Machine-learning estimates, not calculations

Compound; Method; Remark; Work of separation [J/m²]
ScS(100) (Fm-3m) on top of SiO2(100) (I-42d); ML-predicted r2SCAN+rVV10; this method failed a lab check: work of separation; 1.94
Fe3Al2Si4(010) (Cmcm) on top of ZrO2(110) (Fm-3m); ML-predicted r2SCAN+rVV10; this method failed a lab check: work of separation; 2.6
Gd2BiO2(001) (I4/mmm) on top of BaMg2As2(0001) (P-3m1); ML-predicted r2SCAN+rVV10; this method failed a lab check: work of separation; 1.16
YPd3(100) (Pm-3m) on top of CdZnTe2(001) (P-4m2) [zincblende (100)]; ML-predicted r2SCAN+rVV10; this method failed a lab check: work of separation; 1.57